# ML estimates for real and hypothetical materials (not calculations)

* ZnGa3Cu3As2Cl14 (space group I-4), at 300 K: ML-r2SCAN LTC along the c-axis 0.47 W m-1 K-1
* Cs2Mg2O3 (space group P43212), at 300 K: ML-r2SCAN LTC along the c-axis 1.91 W m-1 K-1